Values estimated by a neural network for known or invented materials (not simulated directly).

Hf11MgPd8W2N (I-4m2) by ML-r²SCAN => density 13.3 g/cm³
Sr2RhGe (R3m) by ML-r²SCAN+rVV10 => density 4.44 g/cm³
Ba$_5$Sb$_4$As$_{12}$ (P4mm, no. 99) by ML-r²SCAN+rVV10 => density 5.52 g/cm³
NbCr$_2$C$_2$ (Cmcm, no. 63) by ML-r²SCAN => density 6.89 g/cm³